We used a machine-learned model to estimate what the named method would give for every value below; these are not calculations or measurements. Some random noise has been added.

The entry for Ti at a site normally held by Ge and the W interstitial side by side in germanium records the ML-predicted HSE06 neutral binding energy (referenced to the two isolated neutral defects, positive if pairing is favoured) as 1.8 eV.
System: a single Mn interstitial placed at the Pt2Si-on-Si(111) interface (remark: an idealized interface); functional: ML-predicted r2SCAN; dopant segregation energy (positive if the dopant prefers the semiconductor interior to every interface site): -2.25 eV.
Turning to substitutional Br on the N site directly beside a single Sn atom replacing Ga in GaN (P63mc), the ML-predicted HSE06 neutral-pair binding energy (positive when the pair is more stable than its separate neutral parts) amounts to 0.49 eV.
The association energy (energy released on pairing, with all species neutral) obtained with ML-predicted HSE06 for the nearest-neighbour pair of substitutional P on the Si site and Zr substituting for Si in silicon is 1.3 eV.
ML-predicted HSE06 predicts the binding energy (energy released when two neutral defects form a neutral pair) for an interstitial Zr atom and Sc on the Ge sublattice side by side in SiGe, ordered as zinc blende (the real alloy is random) to be about 2.01 eV.
In the ML-predicted r2SCAN+rVV10 description of LaAlO3(10-14) (rhombohedral perovskite structure) coated with Ru(0001), with C at a dose of 7.4e14 cm^-2 at the boundary (remark: this method failed a lab check: a work of adhesion's change between two substrates), the relaxed separation work (lower of the values for leaving the impurity on the film or on the substrate) is 1.5 J/m².
Note that the ML-predicted r2SCAN segregation energy per dopant atom for one As atom in place of a host Si atom at the plane of contact between RhGe and SiGe(110) (remark: an idealized interface) is about -0.5 eV.
This section concerns the WSi2/Ge(110) heterointerface hosting an interstitial Ag atom (remark: an idealized interface), whose interface segregation energy in ML-predicted r2SCAN is -2.0 eV.
Result for the complex formed when Na at an interstitial site joins a complex of one vacancy and three Mg on adjoining lattice sites in Si (Fd-3m), ML-predicted HSE06 level, incremental binding energy (separate cluster and interstitial minus the combined complex, all neutral): about 1.8 eV.
For a system consisting of a defect pair in SiGe, ordered as zinc blende (the real alloy is random) with one S atom in an interstitial position next to Sc at an interstitial site, the ML-predicted HSE06 neutral binding energy (referenced to the two isolated neutral defects, positive if pairing is favoured) is 1.3 eV.
Note on the Pt_i defect and one Li atom in an interstitial position in adjacent positions in the SiGe (F-43m) lattice: binding energy (cost of moving the two defects far apart, all species neutral) with ML-predicted HSE06 is 1.4 eV.
This section concerns the 1NN complex of H occupying one S site with Ba substituting for Mo in MoS2 (P63/mmc), whose pair binding energy (energy of the isolated neutral defects minus that of the neutral pair) in ML-predicted HSE06 is about 2.8 eV.
Here the neutral-state binding energy for the nearest-neighbour pair of substitutional Cu on the Ge site and one La atom in place of a host Ge atom in SiGe, ordered as zinc blende (the real alloy is random) is given by ML-predicted HSE06 as 1.68 eV.
Checked the ML-predicted r2SCAN relaxed adhesion energy (work per area to split the interface, minimized over which surface keeps the impurity) for W(110) on PtCoO2(11-20) (delafossite structure) with B at an areal density of 13.9 nm^-2 where the two meet (remark: not checked against measurements) and got 3.1 J/m2.
The relaxed work of separation (cost per unit area of detaching the film, with the impurity on the more favourable face) that ML-predicted r2SCAN assigns to the Pd(111)/ZrO2(111) (baddeleyite structure) junction incorporating a sheet density of 5.1e14 H atoms per cm² (remark: not checked against measurements) is about 0.5 J/m².
Entry for an empty W lattice site in the first coordination shell of an extra Cu atom on the monolayer in monolayer WSe2 (remark: all defects neutral): ML-predicted HSE06 pairwise binding energy = 3.3 eV.
As for a single In vacancy and Mo at a site normally held by In side by side in bixbyite In2O3, the pair dissociation energy (energy needed to split the neutral pair into isolated neutral defects) with ML-predicted HSE06 comes out at 3.31 eV.
